Estimates for ideal, clean interfaces

crystal; method; remark; work of separation [J/m²]
Au(111)/cubic La(111) interface; ML-predicted r2SCAN+rVV10; -; 2.9
Ti5Se4(110)/TiN(100) interface; ML-predicted r2SCAN+rVV10; -; 1
YMg(100)/PdGa(100) interface; ML-predicted r2SCAN+rVV10; -; 2.8
TlCl(110)/AlP(110) interface; ML-predicted r2SCAN+rVV10; -; 0.9
P213 CoSi(100) on Cmcm BaZnOS(010); ML-predicted r2SCAN+rVV10; this method failed a lab check: work of separation; 0.9
rhombohedral GeTe(11-20)/TbN(100) interface; ML-predicted r2SCAN+rVV10; -; 0.8
ZrRh3(110)/MoN(11-20) interface; ML-predicted r2SCAN+rVV10; -; 4.1
Fm-3m Th(100) on P63/mmc Zr(0001); ML-predicted r2SCAN+rVV10; -; 2.6
FeNi(001)/YAlO3(100) interface; ML-predicted r2SCAN+rVV10; this method failed a lab check: work of separation; 1.9
Ni(111)/hexagonal C(0001) interface; ML-predicted r2SCAN+rVV10; -; 0.6
P6222 NbSi2(10-10) on P21/c As2S3(010); ML-predicted r2SCAN+rVV10; this method failed a lab check: work of separation; 1.8
SrSnO3(010)/ZnSe(110) interface; ML-predicted r2SCAN+rVV10; -; 1
ZnSe(110)/rhombohedral CuAlO2(01-12) interface; ML-predicted r2SCAN+rVV10; -; 0.4
Fm-3m ZrN(100) on I4/mcm Mo5Ge3(110); ML-predicted r2SCAN+rVV10; -; 2.4
HoTl(110)/Cu3Au(111) interface; ML-predicted r2SCAN+rVV10; -; 2.5
CrO2(100)/Sr3BiN(110) interface; ML-predicted r2SCAN+rVV10; this method failed a lab check: work of separation; 2
Cr2AlC(0001)/TiRe(110) interface; ML-predicted r2SCAN+rVV10; -; 6
ZrSi(010)/K2Se3(010) interface; ML-predicted r2SCAN+rVV10; this method failed a lab check: work of separation; 1.5
K3OI(110)/P(010) interface; ML-predicted r2SCAN+rVV10; -; 0.3
Mg(0001)/Pd3Te2(010) interface; ML-predicted r2SCAN+rVV10; -; 1.9
TmTl(110)/CuBS2(101) interface; ML-predicted r2SCAN+rVV10; this method failed a lab check: work of separation; 2
P-6m2 WN(10-12) on I-43d Y2C3(100); ML-predicted r2SCAN+rVV10; -; 3.7
Rh(111)/CaZn2As2(0001) interface; ML-predicted r2SCAN+rVV10; this method failed a lab check: work of separation; 2.3
Ta(111)/BeTe(100) interface; ML-predicted r2SCAN+rVV10; this method failed a lab check: work of separation; 2.6